ML-HSE06 with spin–orbit coupling predicts that In0.75Ga0.25Sb/InAs0.5625P0.4375 on GaAs0.5625Sb0.4375(110) (remark: this method failed a lab check) has a valence band offset (first layer relative to the second layer) of 1.24 eV.
ML-DFT-r2SCAN gives Rh8Si (space group I4/mmm) a plasma frequency ω_p of 4.90 eV.
ML-DFT-r2SCAN gives Hf4C2AsSe (space group P-6m2) a B_0 of 174 GPa.
ML-r²SCAN+rVV10 predicts that PtO2(110)/tetragonal ZrO2(001) (remark: this method failed a lab check) has a work per unit area to separate the interface into two free surfaces of 1.85 J/m2.